We used a machine-learned model to estimate what the named method would give for every value below; these are not calculations or measurements. Some random noise has been added.

[ML-HSE] The pair binding energy (positive if bound) for neutral defects for a complex of vanadium at an interstitial site and oxygen substituting for tellurium in CdTe is about 2.2 eV.
For diamond cubic elemental silicon containing an interstitial Li atom attached to the vacancy-centred Mg2V cluster, ML-HSE gives the interstitial trapping energy (energy before capture minus energy after, neutral charge states throughout) as 0.7 eV.
The table lists the ML-r²SCAN work of separation (relaxed, with the impurity staying on whichever surface gives the lower energy) for the W (110)/LaPO4 (010) stack with 7.0 atoms/nm² of N between the layers (remark: not checked against measurements) as 0.38 J/m2.
For the Eb (energy released on pairing) for neutral pair from neutral constituents of an Ag dopant on a Ge site next to a Br dopant on a Si site (AgGe–BrSi) in zinc-blende SiGe (ordered arrangement of the alloy atoms), ML-HSE yields about 2.5 eV.
Using ML-HSE, we find that the binding energy (positive if they attract) (between neutral defects) for the (Ga_Y + Co_i) complex in cubic Y2O3 (Ia-3) is 2.23 eV.
Note that the ML-HSE binding energy of the complex (neutral defects, energy released on pairing) for Sb(As)–Bi(As) in zinc-blende gallium arsenide is 0.41 eV.
